Properties predicted by machine learning for known or invented materials (not first-principles results)

Task: estimate the ML-r²SCAN result for BPd3 (space group Pmmn).
Answer: C11 275 GPa

Q: What does ML-r2SCAN+U give for 6H-Ba3Cr2WO9 (space group P63/mmc)?
A: The C11 is 264 GPa.

Task: estimate the ML-r²SCAN result for Sc5Ag4Ir (space group P4/mmm).
Answer: C11 132 GPa

Q: What does ML-r²SCAN give for NaV3S8 (space group P21/m)?
A: The C11 is 64 GPa.

Task: estimate the ML-r2SCAN+rVV10 result for ordered Na1.5Li0.5Te (space group P-4m2).
Answer: C11 43 GPa

Q: What does ML-r²SCAN give for Sr4LaGa4Ag3Sn3Au (space group F-43m)?
A: The C11 is 81 GPa.

Task: estimate the ML-r²SCAN result for Ba3TiGeS7 (space group P63).
Answer: C11 79 GPa

Task: estimate the ML-r2SCAN and PBEsol+U result for Cd2MnSe3 (space group Cc).
Answer: C11 74 GPa

Q: What does ML-r²SCAN give for BaHf4Co4Sb2H2 (space group C2/m)?
A: The C11 is 187 GPa.

Q: What does ML-r²SCAN give for TiZn2Sn (space group P4/mmm)?
A: The C11 is 189 GPa.

Q: What does ML-r²SCAN give for Pt7ZnBi2P2 (space group I4/mmm)?
A: The C11 is 212 GPa.

Q: What does ML-r2SCAN+rVV10 give for LaPdSb2 (space group P4/nmm)?
A: The C11 is 114 GPa.